Machine-learning estimates, not calculations

{"compound": "rhombohedral Ti₅Al₂C₃(0001) on hexagonal SrP(101̄0)", "method": "ML-predicted r²SCAN+rVV10", "remark": "this method failed a lab check: work of separation", "separation work [J/m²]": 2.47}
{"compound": "Pm-3m PaIr3(100) on I-42d AgGaS2(101)", "method": "ML-predicted r²SCAN+rVV10", "remark": "this method failed a lab check: work of separation", "separation work [J/m²]": 2.6}
{"compound": "C15 ScNi₂(111) on hexagonal NbSe₂(0001)", "method": "ML-predicted r²SCAN+rVV10", "separation work [J/m²]": 2.29}
{"compound": "CrB-type NiB(111) on monoclinic TaTe₂(201̄)", "method": "ML-predicted r²SCAN+rVV10", "separation work [J/m²]": 0.7}
{"compound": "Pm-3m SrTl(111) on Fm-3m Al(111)", "method": "ML-predicted r²SCAN+rVV10", "separation work [J/m²]": 1.4}
{"compound": "R-3m NaTmS2(10-14) on Pm-3m CsPbCl3(100)", "method": "ML-predicted r²SCAN+rVV10", "separation work [J/m²]": 0.68}
{"compound": "tetragonal CoPt(101) on cubic Dy₂O₃(110)", "method": "ML-predicted r²SCAN+rVV10", "remark": "this method failed a lab check: work of separation", "separation work [J/m²]": 1.41}
{"compound": "tetragonal TiAlN₂(001) [rock salt (100)] on hexagonal ScTe(101̄1)", "method": "ML-predicted r²SCAN+rVV10", "separation work [J/m²]": 1.41}